# Neural-network predictions for known or invented materials (not calculations)

We ran ML-r2SCAN+rVV10 on bilayer AgTe (remark: this method failed a lab check) and found that its work of adhesion is 0.366 J/m2.
When double-layer Bi<sub>2</sub>S<sub>3</sub> is calculated with ML-r2SCAN+rVV10 (remark: this method failed a lab check), the work of adhesion is 0.271 J/m2.
When double-layer Sr<sub>2</sub>CuO<sub>2</sub>Cl<sub>2</sub> is calculated with ML-r2SCAN+rVV10 (remark: this method failed a lab check), the work of adhesion is 0.332 J/m2.
We ran ML-r2SCAN+rVV10 on double-layer Pt<sub>2</sub>InS<sub>3</sub> (remark: this method failed a lab check) and found that its work of adhesion is 0.533 J/m2.